{"compound": "Ba3SiO5(112)/TiNiSn(110) heterostructure", "method": "ML-r²SCAN+rVV10 with HSE06 band edges", "valence band offset E_v(Ba3SiO5) − E_v(TiNiSn) [eV]": -1.69}
{"compound": "CeB2Be2N(110) surface", "space_group": "I4/mmm, tetragonal", "method": "ML-GGA-PBEsol", "workfunction [eV]": 3.29}
{"compound": "bcc Mo", "system": "nickel dissolved at low concentration", "method": "ML-r²SCAN", "solution energy relative to the elemental solute [eV]": 0.87}
{"compound": "RbSmO2(10-14)/MgTi2O5(001) heterostructure", "method": "ML-r²SCAN+rVV10 with HSE06 band edges", "remark": "4f levels left out", "valence band offset E_v(RbSmO2) − E_v(MgTi2O5) [eV]": 0.55}
{"compound": "Ge8Te7S", "space_group": "R3m", "system": "neutral Ge vacancy, Ge-rich", "method": "ML-r²SCAN+rVV10", "formation enthalpy [eV]": -0.05}
{"compound": "melt-quenched amorphous Y2O3-Sc2O3-La2O3-ZrO2 (molar ratio 52.7:16.4:12.7:18.2)", "method": "ML-r²SCAN+rVV10", "remark": "a learned potential made the glass", "Young's modulus E [GPa]": 112}
{"compound": "MgSc2CrTe6", "space_group": "P-1", "method": "ML-r²SCAN", "predicted energy band gap [eV]": 0.00}
{"compound": "Ag2MgSiTe4", "space_group": "I-42m, tetragonal", "system": "point defect Al_{Si}", "method": "ML-r²SCAN+rVV10 with HSE06 band edges", "remark": "further charges may be stable", "trap level E_t − E_v (−1/0) [eV]": 0.06}
{"compound": "PdIn on InAs(110)", "method": "ML-r²SCAN", "interfacial energy σ [J m⁻²]": 0.76}
{"compound": "amorphous Zr75Mo25 oxide", "method": "ML-r²SCAN+rVV10", "remark": "a learned potential made the glass", "formation energy E_f [eV/atom]": -3.25}
{"compound": "ZrTa3V8", "space_group": "P3m1", "method": "ML-r²SCAN", "predicted energy band gap [eV]": 0.00}
{"compound": "La5Ga6", "space_group": "Cmmm", "method": "ML-r²SCAN", "Drude plasma energy ħΩ_p [eV]": 2.17}
{"compound": "amorphous W68Al32 oxide", "method": "ML-r²SCAN", "remark": "a learned potential made the glass", "static dielectric constant": 8.0}
{"compound": "K3La2NpS6", "space_group": "C2/m", "system": "at 300 K", "method": "ML-r²SCAN", "κ_L (isotopically pure) [W/m·K]": 2.97}
{"compound": "Na7Mg7Cr7GaF45", "space_group": "I-4, tetragonal", "method": "ML-HSE", "high-frequency dielectric constant": 2.12}
{"compound": "Cr", "space_group": "P6/mmm, hexagonal", "system": "aluminum dissolved at low concentration", "method": "ML-r²SCAN", "solution energy relative to the elemental solute [eV]": -0.40}
{"compound": "MoV2", "space_group": "R-3m, rhombohedral", "method": "ML-r²SCAN", "orientation-averaged linear expansion coefficient α(300 K) [×10⁻⁶ K⁻¹]": 5.9}
{"compound": "Y3BiSe6", "space_group": "Fm-3m, cubic", "system": "for T = 300 K", "method": "ML-r²SCAN", "κ_L (isotopically pure) [W/m·K]": 2.03}
{"compound": "Ni2VSi(10-10) surface", "space_group": "P63/mmc, hexagonal", "method": "ML-r²SCAN", "workfunction [eV]": 4.92}
{"compound": "YTi6Sn4", "space_group": "R-3m, rhombohedral", "method": "ML-r²SCAN", "rigidity modulus [GPa]": 51}
{"compound": "LaAg2AlSi", "space_group": "P4/nmm, tetragonal", "method": "ML-r²SCAN", "predicted energy band gap [eV]": 0.00}
{"compound": "Cu2ZnGeS4", "space_group": "I-4, tetragonal", "system": "point defect Sb_{S}", "method": "ML-r²SCAN with HSE06 band edges", "remark": "further charges may be stable", "trap level E_t − E_v (−1/0) [eV]": 1.02}
{"compound": "LiScNiPb", "space_group": "F-43m", "method": "ML-r²SCAN", "predicted energy band gap [eV]": 0.39}
{"compound": "Sr2MgSe3", "space_group": "P2/m, monoclinic", "system": "interstitial magnesium (Mg_{i}) diffusion, ion charge: 2, path: the easiest", "method": "ML-r²SCAN on a learned potential's paths", "diffusion energy barrier [eV]": 0.67}